Surrogate-model predictions

Calculations on P on O's site next to a vacancy of Hf in m-HfO2 with surrogate HSE06 yield a complex binding energy, P_O(+3) + v_Hf(-4) → P_O–v_Hf(-1) of 5.5 eV. Calculations on the As-on-Si substitution next to a single Y atom replacing Si in low quartz (SiO2) with estimated HSE06 yield a pair binding energy (As_Si(+1) + Y_Si(+1) → As_Si–Y_Si(+2)) of 0.07 eV.